Surrogate-model predictions

Q: What does ML-predicted r2SCAN+rVV10 give for trigonal Ta2N(0001) on a cubic TmIn3(110) substrate?
A: The W_sep is 3.15 J m-2.

Q: What does ML-predicted r2SCAN+rVV10 give for cubic Ca(100) on a cubic MgAg(111) substrate?
A: The W_sep is 1.78 J m-2.